{"compound": "interface between Ag(001) and BeAl2O4(101) (olivine structure)", "method": "ML-r²SCAN+rVV10 with HSE06 band edges", "electron barrier [eV]": 4.69}
{"compound": "Cd2ZnSe3", "space_group": "Imm2", "system": "Cr on Zn's site, in the growth that favours it most", "method": "ML-r²SCAN+rVV10 with HSE06 band edges", "remark": "further charges may be stable", "formation energy with Fermi level in mid gap [eV]": 0.85}
{"compound": "Fm-3m BaF2(111) on C2/m NbAs2(10-1)", "method": "ML-r²SCAN+rVV10", "remark": "this method failed a lab check", "work of separation [J/m²]": 0.46}
{"compound": "GaSb(110)/TaSn2 interface", "method": "ML-r²SCAN", "interface energy [J/m²]": 0.83}
{"compound": "O9V2Zn4", "space_group": "P21, No. 4", "system": "F_O center", "method": "ML-HSE06", "remark": "further charges may be stable", "transition level above valence band (+1/0) [eV]": 2.64}
{"compound": "(12-32) Na2Ni15Sr2 surface", "space_group": "R-3m, No. 166", "method": "ML-r²SCAN", "surface energy [J/m2]": 1.34}
{"compound": "Ca4CdF10", "space_group": "R-3m, No. 166", "method": "ML-r²SCAN+U and HSE06", "static dielectric constant": 8.0}
{"compound": "MnTa2N3", "space_group": "P-3m1", "method": "ML-r²SCAN, quasi-harmonic to first order", "mean linear thermal expansion at 300 K by r2SCAN [10⁻⁶/K]": 8.2}
{"compound": "Al2S4Te", "space_group": "I4/m, No. 87", "method": "ML-r²SCAN", "mean electron effective mass [m_e]": 0.92}
{"compound": "GaSe monolayer/Ni(100)", "method": "ML-r²SCAN+rVV10", "unrelaxed work of separation [J/m²]": 1.13}
{"compound": "(112) Ge4Sn surface", "space_group": "I41/a, No. 88", "method": "an ML model of the study of adsorption in HSE06 (starting from r²SCAN's structures)", "adsorption energy of S by HSE06 [eV]": -0.47}
{"compound": "C28H24N6VO4S4", "space_group": "P-1, No. 2", "method": "ML-r²SCAN+rVV10", "hole mass [m_e]": 16.7}
{"compound": "a-Al0.67Si0.2Li0.13O1.47", "method": "ML-r²SCAN", "remark": "a learned potential made the glass", "static dielectric constant": 7.35}
{"compound": "Cs2GaInTe4", "space_group": "P21/c, No. 14", "method": "ML-r²SCAN+rVV10", "static dielectric constant": 9.3}
{"compound": "BaPd", "space_group": "Pm-3m, No. 221", "system": "interstitial Ba diffusion, path: the easiest", "method": "ML-r²SCAN on a learned potential's paths", "migration barrier [eV]": 0.22}
{"compound": "V3Ca/amorphous HfO2", "method": "ML-r²SCAN", "remark": "a learned potential made the glass; this method failed a lab check", "effective work function [eV]": 3.27}